A fitted model's guesses for real and hypothetical materials.

Compound  Symmetry  Theory  Static dielectric constant ε_0
Ba2NH  R-3m  ML-r2SCAN  67
ZnBe₁₅O₁₆  P3m1  ML-r2SCAN  7